Hf₂Ga₃ contact to N-terminated diamond (001) / ML-r2SCAN with HSE06 band edges (remark: this method failed a lab check) / Schottky barrier height for electrons: 3.4 eV
CaAl₂ contact to AlSb (001) / ML-r2SCAN with HSE06 band edges (remark: this method failed a lab check) / Schottky barrier height for electrons: 0.7 eV
CaBi₂ contact to Ge (001) / ML-r2SCAN with HSE06 band edges (remark: this method failed a lab check) / Schottky barrier height for electrons: 0.3 eV
Sc₃RuC₄ contact to Si (110) / ML-r2SCAN with HSE06 band edges (remark: this method failed a lab check) / Schottky barrier height for electrons: 0.4 eV
Ni₂P contact to diamond (110) / ML-r2SCAN with HSE06 band edges (remark: this method failed a lab check) / Schottky barrier height for electrons: 4.3 eV
TiZn₂ contact to Ga₂AsP (110) / ML-r2SCAN with HSE06 band edges (remark: this method failed a lab check) / Schottky barrier height for electrons: 0.9 eV
ZrGe₂ contact to AlGaN₂ (0001) / ML-r2SCAN with HSE06 band edges (remark: this method failed a lab check) / Schottky barrier height for electrons: 1.5 eV
Sc5Si3 on Si(110), with segregated Ti / ML-r2SCAN with HSE06 band edges (remark: this method failed a lab check) / Schottky barrier height for electrons: 0.2 eV